Surrogate-model predictions

R-3m PdCoO2(0001) on Pm-3m TmAu(100) by estimated r2SCAN+rVV10 → ideal work of separation (W_sep) 5.58 J/m^2
Pm-3m Ti3InN(111) on Fm-3m Au(111) by estimated r2SCAN+rVV10 → ideal work of separation (W_sep) 3.56 J/m^2